| formula | space group | functional | predicted band gap [eV] |
|---|---|---|---|
| LaEu3Ta2P2O16 | #8 | ML-r²SCAN | 0.4 |
| Na3Co2AlO6 | #2 | ML-r2SCAN+U+rVV10 | 2.8 |
| Y2PbTe | Imma | ML-r2SCAN+rVV10 | 0.0 |
| Rh11Zn9Co4 | #65 | ML-r²SCAN | 0.0 |